Rough figures, taken from calculations and perturbed at random.

Based on approximate r2SCAN+rVV10 with HSE06 band edges, the valence band offset ΔEv (positive if lower in the substrate) for an AlAs(110) [F-43m]/BaMgF4(010) [Cmc21] heterostructure is estimated at about 6.25 eV.
Approximate r2SCAN predicts the migration energy along [0 0 1] for migration of the Ti_Ge–V_Ge pair in rutile GeO2 (4- charge state) to be 3.49 eV.
For the metastable (2−/1−) level relative to the valence band maximum for C on O's site next to C on O's site in HfZrO4 (Pc, an ordered alloy) (remark: a level of C_O–C_O may be missing), the approximate HSE06 value is about 3.91 eV.
At the approximate HSE06 level, the E_bind for neutral pair from neutral constituents (energy cost of separating the pair) for the Al_Mg–Al_Mg center in MgO is about -0.90 eV.
